Output of a DFT surrogate for real and hypothetical materials (not simulated directly).

## largely disordered Lu3Ir gate on Al2O3
ML-r2SCAN results
remark: a learned potential made the glass; this method failed a lab check
effective work function: 3.31 eV

## Zr3Ni on amorphous HfO2
ML-r2SCAN results
remark: a learned potential made the glass; this method failed a lab check
effective work function: 3.50 eV

## crystalline Ti3MoC4 on amorphous HfO2 with 4.5 O/nm² between them
ML-r2SCAN results
remark: a learned potential made the glass; this method failed a lab check
effective work function: 3.85 eV

## crystalline Hf3Tl gate on Al2O3, with 4.5 interfacial O atoms per nm²
ML-r2SCAN results
remark: a learned potential made the glass; this method failed a lab check
effective work function: 3.64 eV

## Ti3Sb gate on ZrO2
ML-r2SCAN results
remark: a learned potential made the glass; this method failed a lab check
effective work function: 3.74 eV

## crystalline Ir3Hf gate on HfO2
ML-r2SCAN results
remark: a learned potential made the glass; this method failed a lab check
effective work function: 4.42 eV

## Pt3La gate on Al2O3, with 7 interfacial O atoms per nm²
ML-r2SCAN results
remark: a learned potential made the glass; this method failed a lab check
effective work function: 5.09 eV

## Ru3Al on amorphous ZrO2
ML-r2SCAN results
remark: a learned potential made the glass; this method failed a lab check
effective work function: 4.30 eV

## Tc3Nb gate on HfO2
ML-r2SCAN results
remark: a learned potential made the glass; this method failed a lab check
effective work function: 3.97 eV

## NiBa gate on HfO2
ML-r2SCAN results
remark: a learned potential made the glass; this method failed a lab check
effective work function: 3.31 eV

## Co3Tl on amorphous SiO2
ML-r2SCAN results
remark: a learned potential made the glass; this method failed a lab check
effective work function: 3.96 eV

## Mo3Cu gate on Al2O3
ML-r2SCAN results
remark: a learned potential made the glass; this method failed a lab check
effective work function: 4.01 eV